formula & space group & system & method & remark & result \\
\hline
molybdenum & Im$\bar{3}$m & dilute limit of Si doping & ML-r2SCAN & - & heat of solution from its element -0.54 eV \\
glassy Ni$_{0.66}$Si$_{0.17}$Zr$_{0.17}$ & - & - & ML-r2SCAN & a learned potential made the glass & density 7.79 g/cm³ \\
Pd$_2$Si on top of AlGaN$_2$(0001) & - & - & ML-r2SCAN & - & interface energy 1.75 J/m² \\
amorphous SiO$_2$/HfO$_2$ with a mixed-oxide dipole layer (75% Th, 25% Lu) & - & - & ML-r2SCAN & a learned potential made the glass; this method failed a lab check; the HfO2 is largely crystalline & threshold shift -0.329 V \\
Sr$_4$Te$_4$As$_6$Pd$_7$ & P4 & - & ML-r²SCAN+rVV10 & - & plasma frequency 2.88 eV \\
ML MoSe$_2$ contacted by Cu(100) & - & - & ML-r²SCAN+rVV10 & - & unrelaxed work of separation 0.99 J/m² \\
Sr$_3$Zn$_2$As$_4$ & C2/m & (Zn_Sr + Sr_Zn) defect complex, charge: 0 & ML-r²SCAN+rVV10 & - & energy to exchange two nearby atoms 2.77 eV \\
In3SbS4 & I-43m & - & ML-r2SCAN & - & predicted band gap 1.10 eV \\
C$_{34}$H$_{22}$N$_4$O$_8$ & P$\bar{1}$ & - & ML-HSE06 & - & predicted band gap 2.74 eV \\
Zr$_4$CuC$_2$ & Cmcm & - & ML-r2SCAN & - & resistivity at 300 K 57 μΩ cm \\
AgRu(VO$_4$)$_2$ & C2/m & - & ML-r2SCAN & - & bulk modulus 57 GPa \\
P42/nmc Zn3P2(001) on Fm-3m CaSe(100), fit 2 & - & - & ML-r²SCAN+rVV10 & this method failed a lab check & work of separation 0.62 J/m² \\
Ti$_4$MoIn$_3$ & P4/mmm & - & ML-r2SCAN & - & plasma frequency 2.43 eV \\
ML MoTe$_2$ contacted by TaC(100) & - & - & ML-r²SCAN+rVV10 & - & unrelaxed work of separation 0.81 J/m² \\
SrNi$_2$P$_2$ & I4/mmm & - & ML-r²SCAN+rVV10 & - & shear modulus 50 GPa \\
MnVO$_3$ & Pnma & - & ML-r²SCAN+U & without LO-TO splitting & highest zone-center phonon 721 cm-1 \\
orthorhombic YGe$_3$(001)/antifluorite Ir$_2$P(110) interface & - & - & ML-r²SCAN+rVV10 & this method failed a lab check & work of separation 3.06 J/m² \\
AuB2 & Fd-3m & - & ML-r²SCAN+rVV10 & - & bulk modulus 206 GPa \\
ScCo2Zn4 & I4/mmm & (107) surface & ML-RPBE & - & adsorption energy of H by RPBE -0.48 eV \\
Mg$_2$ZrSi$_4$O$_{12}$ & P2$_1$ & - & ML-r2SCAN & - & bulk modulus 92 GPa \\
Fe4Ag4Br3Cl9 & C2/c & at 300 K & ML-r2SCAN & - & isotopically pure lattice thermal conductivity 0.53 W/(m K) \\
Y$_3$PdAu$_2$ & P4/mmm & - & ML-r2SCAN & - & plasma frequency 5.42 eV \\
ZnAl$_2$Se$_3$S & P1 & (11$\bar{2}$) slab & ML-RPBE & - & adsorption energy of H by RPBE 0.82 eV \\
SmTa$_{26}$BN$_{26}$ & P$\bar{3}$m1 & - & ML-r2SCAN & 4f levels left out & predicted band gap 0.00 eV \\